Properties predicted by machine learning for known or invented materials (not simulated directly)

ML-r2SCAN+rVV10 gives Ga2Te4Pt3S8 (space group P-1) a hole mass of 0.91 mₑ.

ML-r2SCAN+rVV10 gives the TaSe₂/1L ZrSe₂ junction an unrelaxed interfacial cleavage energy of 0.26 J/m2.

ML-r2SCAN+rVV10 predicts that Ir(111) on PtCoO2(11−20) (delafossite structure) (remark: this method failed a lab check) has a work of separation W_sep of 2.67 J/m2.

ML-r2SCAN with HSE06 band edges predicts that As_Ge in CaGe₄O₉ (space group C2) (remark: further charges may be stable) has a (+/0) CTL above the VBM of 4.08 eV.

ML-HSE06 predicts that Rb₃TeAg₂ (space group P3̄1c) has an estimated band gap of 0.07 eV.

ML-r2SCAN and HSE06 gives ZnCuNi2O4 (space group Pmna) an ε∞ of 5.09.

ML-r2SCAN+rVV10 predicts that amorphous Si–Ca–Y–O–N (26.1 at.% Si, 13.5 at.% Ca, 2.5 at.% Y, 34.7 at.% O and 23.2 at.% N) (remark: a learned potential made the glass) has a Young's modulus E of 110 GPa.

ML-r2SCAN+rVV10 predicts that CuAsSe(102) (space group Pnma) has an E_vac − EF of 5.14 eV.